# Neural-network predictions for known or invented materials (not first-principles results)

Task: estimate the ML-r2SCAN+rVV10 result for glassy Si31.3Mg10.6Ba2.2O16.8N39.1 (remark: a learned potential made the glass).
Answer: formation energy -1.7 eV atom⁻¹

Task: estimate the ML-r2SCAN+rVV10 result for amorphous Ni32H68 at 2.461 g/cm³ (remark: a learned potential made the glass).
Answer: formation energy 0.2 eV atom⁻¹

Task: estimate the ML-r2SCAN+rVV10 result for glassy germanium-antimony-tellurium-selenium (39 at.% Ge, 20 at.% Sb, 27 at.% Te and 14 at.% Se) (remark: a learned potential made the glass).
Answer: formation energy 0.0 eV atom⁻¹

Task: estimate the ML-r2SCAN+rVV10 result for glassy Si0.475C0.525:H (39 at.% H, density 2.325 g/cm³) (remark: a learned potential made the glass).
Answer: formation energy 0.0 eV atom⁻¹

Task: estimate the ML-r2SCAN meta-GGA result for amorphous Ni58B25Nb17 (remark: a learned potential made the glass).
Answer: formation energy -0.2 eV atom⁻¹

Q: What does ML-r2SCAN+rVV10 give for glassy Ge13.9Ti12.3Nb6.1O67.7 (remark: a learned potential made the glass)?
A: The formation energy is -2.5 eV atom⁻¹.

Q: What does ML-r2SCAN+rVV10 give for glassy phosphorus-tellurium-selenium (5 at.% P, 27 at.% Te and 68 at.% Se) (remark: a learned potential made the glass)?
A: The formation energy is 0.1 eV atom⁻¹.

Q: What does ML-r2SCAN+rVV10 give for amorphous Si84Al16 oxynitride with 54% N (remark: a learned potential made the glass)?
A: The formation energy is -1.9 eV atom⁻¹.